{"compound": "wurtzite-stannite Cu2ZnSiS4(110)/cubic GaP(110), fit 2", "method": "ML-r2SCAN+rVV10 with HSE06 band edges", "hole barrier from Cu2ZnSiS4 into GaP [eV]": -0.08}
{"compound": "tetragonal BaMnTe2", "space_group": "#119", "method": "ML-r2SCAN", "bulk modulus [GPa]": 34.1}
{"compound": "hexagonal SrCaZn2Al", "space_group": "#187", "method": "ML-r2SCAN", "plasma frequency ωp [eV]": 4.37}
{"compound": "trigonal Sr2CuHgO2Se2", "space_group": "#156", "method": "ML-r2SCAN", "remark": "without LO-TO splitting", "ω_max(Γ) [cm⁻¹]": 562}
{"compound": "triclinic Ca6Mg2Cd3Rh6Se20", "space_group": "#2", "system": "Nd replacing Cd (Nd_Cd)", "method": "ML-HSE06", "remark": "further charges may be stable; 4f levels left out", "(0/+1) level relative to the valence band maximum [eV]": 1.35}
{"compound": "rhombohedral Sc6WO12", "space_group": "#148", "method": "ML-HSE06", "clamped-ion dielectric permittivity ε(∞)": 4.39}
{"compound": "orthorhombic Pu3Ru", "space_group": "#63", "system": "(010) surface plane", "method": "ML-r2SCAN", "γ_surf [J m-2]": 1.04}
{"compound": "Na3SmSb2", "space_group": "Ia-3", "system": "(111) surface", "method": "ML-r2SCAN+rVV10", "γ_surf [J m-2]": 0.51}
{"compound": "Ga3Zr electrode on amorphous Al2O3", "method": "ML-r2SCAN", "remark": "a learned potential made the glass", "work per unit area to separate the interface without relaxation [J m-2]": 0.84}
{"compound": "amorphous In6La62S32", "method": "ML-r2SCAN+rVV10", "remark": "a learned potential made the glass", "modulus of elasticity [GPa]": 45.5}
{"compound": "Zn7SnAs5P", "space_group": "Cmm2", "method": "ML-HSE06 with spin-orbit coupling where it matters, averaged at 300 K", "average effective mass of holes with the HSE06 hybrid functional [m_e]": 0.36}
{"compound": "In0.9375Ga0.0625As/Al0.5625Ga0.4375As0.125Sb0.875 heterojunction on In0.375Ga0.625As(001)", "method": "ML-HSE06+SOC", "remark": "this method failed a lab check", "electron barrier from In0.9375Ga0.0625As into Al0.5625Ga0.4375As0.125Sb0.875 [eV]": 1.01}
{"compound": "monoclinic Ba22Sb3Pd2Au11", "space_group": "#12", "method": "ML-r2SCAN", "plasma frequency ωp [eV]": 1.38}
{"compound": "monoclinic Y6Ag2C", "space_group": "#14", "method": "ML-r2SCAN", "plasma frequency ωp [eV]": 1.45}
{"compound": "single-layer BiOI supported on HfTe2", "method": "ML-r2SCAN+rVV10 with HSE06 band edges", "remark": "this method failed a lab check", "n-type SBH [eV]": 0.05}
{"compound": "amorphous Si49La46Sr5 oxide", "method": "ML-r2SCAN", "remark": "a learned potential made the glass", "E_form [eV per atom]": -3.36}
{"compound": "BaCoGe2", "space_group": "Cmcm", "system": "(131) surface", "method": "ML-r2SCAN", "work function Φ [eV]": 3.19}
{"compound": "MAX-phase Zr2InN(0001) on a hexagonal AlN(10-10) substrate", "method": "ML-r2SCAN+rVV10 with HSE06 band edges", "remark": "this method failed a lab check", "n-type SBH [eV]": 2.38}
{"compound": "Ir(111)/TaN-terminated ε-Fe2N-type Ta2N(11−21) stack", "method": "ML-r2SCAN+rVV10", "remark": "this method failed a lab check", "ideal work of separation [J m-2]": 5.25}
{"compound": "HfPbO4", "space_group": "P21/c", "method": "ML-r2SCAN", "isotopically pure average lattice thermal conductivity at 300 K (r2SCAN, BTE) [W m⁻¹ K⁻¹]": 8.1}
{"compound": "CsNaLi6Si8O20", "space_group": "Pm", "method": "ML-r2SCAN", "formation energy from the elements [eV per atom]": -2.82}
{"compound": "hexagonal CsLuS2", "space_group": "#194", "system": "(10-10) surface plane", "method": "ML-r2SCAN+rVV10", "VBM depth below vacuum [eV]": 4.24}
{"compound": "monoclinic V2O3(SeO4)2", "space_group": "#15", "system": "F replacing O (F_O)", "method": "ML-r2SCAN with HSE06 band edges", "remark": "further charges may be stable", "(-1/0) level relative to the valence band maximum [eV]": 3.39}
{"compound": "monoclinic Ba3HfScWO9", "space_group": "#10", "method": "ML-r2SCAN+U", "average electron effective mass [m_e]": 0.82}